Estimated by a model fitted to DFT

ML-estimated HSE06 hybrid DFT gives Ge on Si's site next to Mn on Si's site in diamond cubic Si [Fd-3m] (remark: shallow levels aren't counted) a (0/−1) level relative to the valence band maximum of 1.13 eV.